Rough figures, taken from calculations and perturbed at random

When a Ga_Si substitution next to a Ge_Si substitution in 4H-SiC (space group P63mc) is calculated with approximate HSE06, the location of ε(0/-1) above the valence band edge is 0.75 eV.